ML-r2SCAN predicts that hexagonal Hf₆In₂Pd in P6̄2m, no. 189 has a resistivity times mean free path along worst axis of 51 ×10⁻¹⁶ Ω m². ML-r2SCAN+rVV10 gives monoclinic AlInNaSb₃Sr in P2₁, no. 4 a vibrational free energy (1000 K) of -481 meV/atom. ML-r2SCAN+U gives C20H24N8O6S6 in P-1 (at 300 K) a tunnelling percent of conductivity of 26. ML-r2SCAN gives tetragonal Fe₃Mn₃TcY in P4/mmm, no. 123 a lead of parallel spins over the best other order of -70 meV per magnetic atom. ML-r2SCAN gives BaSrFePt in P4/mmm a sunlight absorbed by an opaque piece of 51 %. ML-r2SCAN predicts that ScRuBi in I4/mmm has a lowest plasma frequency of 1.4 eV. ML-r2SCAN gives monoclinic Ca₂GePt₆ in C2/m, no. 12 a resistivity times mean free path along best axis of 17 ×10⁻¹⁶ Ω m². ML-r2SCAN+U+rVV10 predicts that Mn4Tl5I2Cl11 in I4/mmm has an electron density of states mass of 1.4 m_e.